{"formula": "amorphous Si57Y26Mg17 oxynitride with 12% N", "xc": "ML-hybrid DFT (HSE06)", "remark": "a learned potential made the glass", "estimated gap with tail states [eV]": 4.88}
{"formula": "V3Ti2Ge3", "sg": "P63/mcm", "case": "(0001) surface", "xc": "ML-DFT (r2SCAN)", "r²SCAN ΔE_ads(O) [eV]": -3.00}
{"formula": "Sc2Ga3Al3S12", "sg": "P312", "case": "(20-21) surface", "xc": "ML-DFT (r2SCAN)", "surface energy σ [J/m²]": 0.50}
{"formula": "α-Ga₂O₃(0001)–LaRh₂ interface", "xc": "ML-DFT (r2SCAN)", "interfacial energy σ [J/m²]": -1.76}
{"formula": "La₂ZrS₅", "sg": "Pnma, orthorhombic", "xc": "ML-DFT (r2SCAN)", "effective mass of a hole (m*_h) [m0]": 0.72}
{"formula": "Mg", "sg": "Im3̄m, cubic", "case": "single niobium impurity atom", "xc": "ML-DFT (r2SCAN)", "heat of solution with respect to the pure elemental solute [eV]": 1.25}
{"formula": "(201) RhBiSb surface", "sg": "P2₁3, cubic", "xc": "ML-RPBE", "electron work function [eV]": 4.24}
{"formula": "Ir(001)–Ti-terminated Ti₅Si₃(0001) (Mn5Si3 structure) interface", "xc": "ML-r²SCAN+rVV10", "remark": "this method failed a lab check", "work of separation (WoS) [J/m²]": 5.52}
{"formula": "In₃Ga", "sg": "P6₃/mmc, hexagonal", "xc": "ML-DFT (r2SCAN)", "remark": "without LO-TO splitting", "highest-frequency Γ mode without LO–TO splitting [cm^-1]": 148}
{"formula": "La₅Sn₃S", "sg": "P6₃/mcm, hexagonal", "case": "neutral vacancy on the sulfur sublattice, μ_S at the S-rich limit", "xc": "ML-DFT (r2SCAN)", "formation enthalpy [eV]": 4.72}
{"formula": "amorphous Al83B17 oxide", "xc": "ML-r²SCAN+rVV10", "remark": "a learned potential made the glass", "ΔE_form [eV atom⁻¹]": -3.10}
{"formula": "Bi(0001) on Li2CO3(001) (zabuyelite structure)", "xc": "ML-r²SCAN+rVV10 with HSE06 band edges", "n-type Schottky barrier height [eV]": 3.75}
{"formula": "Ba₂PaNi₅WO₁₄", "sg": "C2/c, monoclinic", "xc": "ML-r²SCAN+U", "remark": "without LO-TO splitting", "highest-frequency Γ mode without LO–TO splitting [cm^-1]": 791}
{"formula": "InPdSe₂", "sg": "R3̄m, rhombohedral", "xc": "ML-hybrid DFT (HSE06)", "formation energy from the elements [eV atom⁻¹]": -0.47}
{"formula": "C₁₇H₁₂F₄O", "sg": "P1̄, triclinic", "xc": "ML-r²SCAN+rVV10", "effective mass of a hole (m*_h) [m0]": 9.8}
{"formula": "(112) tetragonal BaNi₂P₄ surface", "xc": "ML-DFT (r2SCAN)", "electron work function [eV]": 3.89}
{"formula": "(101̄) CH₂BrF surface", "sg": "P2₁, monoclinic", "xc": "ML-r²SCAN+rVV10", "surface energy σ [J/m²]": 0.11}
{"formula": "Fm-3m Au(111) on P-3m1 Pr2O3(0001)", "xc": "ML-r²SCAN+rVV10", "remark": "this method failed a lab check", "work of interfacial separation [J/m²]": 0.82}
{"formula": "Pd", "sg": "Fm3̄m, cubic", "case": "single copper impurity atom", "xc": "ML-DFT (r2SCAN)", "heat of solution with respect to the pure elemental solute [eV]": -0.19}
{"formula": "GaSb/InₓAl₁₋ₓAs (x = 0.3125) heterostructure, pseudomorphic on InP₀.₉₃₇₅Sb₀.₀₆₂₅(001)", "xc": "ML-HSE06 + spin-orbit coupling", "remark": "this method failed a lab check", "ΔE_v (GaSb relative to In₀.₃₁₂₅Al₀.₆₈₇₅As) [eV]": 1.08}
{"formula": "β-AlInₓGa₁₋ₓO₃ (x = 0.25)/β-AlGaO₃ heterostructure, pseudomorphic on β-Ga₂O₃(001)", "xc": "an ML model of a dielectric-dependent hybrid + spin-orbit coupling", "remark": "this method failed a lab check", "ΔE_v (β-AlIn₀.₂₅Ga₀.₇₅O₃ relative to β-AlGaO₃) [eV]": -0.03}
{"formula": "GaAs₁₋ₓSbₓ (x = 0.8125)/MgTe heterostructure, pseudomorphic on GaAs(001)", "xc": "ML-HSE06 + spin-orbit coupling", "remark": "this method failed a lab check", "ΔE_c (MgTe relative to GaAs₀.₁₈₇₅Sb₀.₈₁₂₅) [eV]": 0.12}
{"formula": "amorphous Ta93Al7 oxide", "xc": "ML-r²SCAN with HSE06's shift", "remark": "a learned potential made the glass; this method failed a lab check", "estimated Tauc bandgap E_g [eV]": 4.69}
{"formula": "KCuThS3", "sg": "Cmcm", "xc": "ML-DFT (r2SCAN)", "estimated E_gap [eV]": 2.27}
{"formula": "amorphous Sc43Si40La17 oxide", "xc": "ML-hybrid DFT (HSE06)", "remark": "a learned potential made the glass", "estimated gap with tail states [eV]": 5.59}
{"formula": "amorphous Si42Ga43Te15", "xc": "ML-r²SCAN+rVV10", "remark": "a learned potential made the glass", "ΔE_form [eV atom⁻¹]": 0.07}
{"formula": "TaPd6In", "sg": "Cm", "xc": "ML-DFT (r2SCAN)", "shear modulus of elasticity [GPa]": 70}
{"formula": "Ta₄InMo₃Se₄S₈", "sg": "R3m, rhombohedral", "xc": "ML-DFT (r2SCAN)", "electrical resistivity at 300 K [μΩ·cm]": 177}
{"formula": "Sr₂LaAl₁₁O₂₀", "sg": "Cm, monoclinic", "xc": "an ML model of an optimally tuned hybrid with spin-orbit coupling", "estimated E_gap [eV]": 7.62}
{"formula": "Zn(0001) on NiGe(011) (MnP structure)", "xc": "ML-r²SCAN+rVV10", "remark": "this method failed a lab check", "work of separation (WoS) [J/m²]": 1.55}
{"formula": "CaF2", "sg": "Pnma", "case": "interstitial H, in the growth that favours it most", "xc": "ML-r²SCAN with HSE06 band edges", "remark": "further charges may be stable", "midgap formation energy [eV]": 2.07}
{"formula": "a-Sc₀.₅₅C₀.₄₅ (2.311 g/cm3)", "xc": "ML-r²SCAN+rVV10", "remark": "a learned potential made the glass", "ΔE_form [eV atom⁻¹]": -0.30}